Surrogate-model predictions for materials that may not exist (not calculations):

Calculations on the interface of BaSnxTi1−xO3 (x = 0.25) with LaAlxGa1−xO3 (x = 0.5), pseudomorphic on Sr0.5Ca0.5SnO3(001) with an ML model of a dielectric-dependent hybrid + SOC (remark: this method failed a lab check) yield a conduction band lineup (LaAl0.5Ga0.5O3 measured from BaSn0.25Ti0.75O3) of 2.08 eV. Calculations on the interface of PbSnxTi1−xO3 (x = 0.5) with BaxSr1−xTiO3 (x = 0.5), pseudomorphic on La0.5Y0.5AlO3(001) with an ML model of a dielectric-dependent hybrid + SOC (remark: this method failed a lab check) yield a conduction band lineup (Ba0.5Sr0.5TiO3 measured from PbSn0.5Ti0.5O3) of -0.40 eV. With an ML model of a dielectric-dependent hybrid + SOC, we obtain for the interface of β-(AlxGa1−x)2O3 (x = 0.625) with β-AlxIn1−xGaO3 (x = 0.75), pseudomorphic on β-Al1.25In0.25Ga0.5O3(−201) (remark: this method failed a lab check) a conduction band lineup (β-Al0.75In0.25GaO3 measured from β-Al1.25Ga0.75O3) of -0.54 eV. With an ML model of a dielectric-dependent hybrid + SOC, we obtain for the interface of PbSnxTi1−xO3 (x = 0.5) with KNbO3, pseudomorphic on LaAlO3(001) (remark: this method failed a lab check) a conduction band lineup (KNbO3 measured from PbSn0.5Ti0.5O3) of -1.09 eV. Calculations on the interface of β-(AlxGa1−x)2O3 (x = 0.375) with β-AlxIn1−xGaO3 (x = 0.5), pseudomorphic on β-Ga2O3(−201) with an ML model of a dielectric-dependent hybrid + SOC (remark: this method failed a lab check) yield a conduction band lineup (β-Al0.5In0.5GaO3 measured from β-Al0.75Ga1.25O3) of -0.49 eV. Calculations on the interface of SrxCa1−xSnO3 (x = 0.5) with CaxPb1−xSnO3 (x = 0.5), pseudomorphic on BaSn0.5Ti0.5O3(001) with an ML model of a dielectric-dependent hybrid + SOC (remark: this method failed a lab check) yield a conduction band lineup (Ca0.5Pb0.5SnO3 measured from Sr0.5Ca0.5SnO3) of 0.18 eV. Calculations on the interface of NaxAg1−xTaO3 (x = 0.5) with KNbO3, pseudomorphic on NaTaO3(001) with an ML model of a dielectric-dependent hybrid + SOC (remark: this method failed a lab check) yield a conduction band lineup (KNbO3 measured from Na0.5Ag0.5TaO3) of -1.05 eV. With an ML model of a dielectric-dependent hybrid + SOC, we obtain for the interface of BaSnO3 with Ba0.5Ca0.5Sn0.75Ge0.25O3, pseudomorphic on SrTiO3(001) (remark: this method failed a lab check) a conduction band lineup (Ba0.5Ca0.5Sn0.75Ge0.25O3 measured from BaSnO3) of 0.27 eV. With an ML model of a dielectric-dependent hybrid + SOC, we obtain for the interface of SrSnO3 with NaTaO3, pseudomorphic on Sr0.5Ca0.5HfO3(001) (remark: this method failed a lab check) a conduction band lineup (NaTaO3 measured from SrSnO3) of 0.21 eV. With an ML model of a dielectric-dependent hybrid + SOC, we obtain for the interface of β-(InxGa1−x)2O3 (x = 0.25) with β-(AlxIn1−x)2O3 (x = 0.75), pseudomorphic on β-Al0.25Ga1.75O3(−201) (remark: this method failed a lab check) a conduction band lineup (β-Al1.5In0.5O3 measured from β-In0.5Ga1.5O3) of 1.16 eV. With an ML model of a dielectric-dependent hybrid + SOC, we obtain for the interface of AgSbO3 with KNbO3, pseudomorphic on Ba0.5Pb0.5TiO3(001) (remark: this method failed a lab check) a conduction band lineup (KNbO3 measured from AgSbO3) of 1.41 eV. Calculations on the interface of BaSnxTi1−xO3 (x = 0.25) with NaTaO3, pseudomorphic on KTaO3(001) with an ML model of a dielectric-dependent hybrid + SOC (remark: this method failed a lab check) yield a conduction band lineup (NaTaO3 measured from BaSn0.25Ti0.75O3) of 0.45 eV. With an ML model of a dielectric-dependent hybrid + SOC, we obtain for the interface of SrSnO3 with NaTaxNb1−xO3 (x = 0.5), pseudomorphic on PbTiO3(001) (remark: this method failed a lab check) a conduction band lineup (NaTa0.5Nb0.5O3 measured from SrSnO3) of -0.39 eV. Calculations on the interface of YInO3 with KNbO3, pseudomorphic on BaTiO3(001) with an ML model of a dielectric-dependent hybrid + SOC (remark: this method failed a lab check) yield a conduction band lineup (KNbO3 measured from YInO3) of -1.94 eV. With an ML model of a dielectric-dependent hybrid + SOC, we obtain for Ba0.5Pb0.5Hf0.25Sn0.75O3/KNbO3 on SrTiO3(001) (remark: this method failed a lab check) a conduction band lineup (KNbO3 measured from Ba0.5Pb0.5Hf0.25Sn0.75O3) of -1.58 eV. Calculations on the interface of KTaO3 with LaLuO3, pseudomorphic on PbHfO3(001) with an ML model of a dielectric-dependent hybrid + SOC (remark: this method failed a lab check) yield a conduction band lineup (LaLuO3 measured from KTaO3) of 3.22 eV.